# Output of a DFT surrogate for known or invented materials (not simulated directly)

When InScTe3Zn (space group P2_1/m) is calculated with ML-DD-r2SCANH with spin-orbit coupling, the estimated energy band gap is 1.02 eV.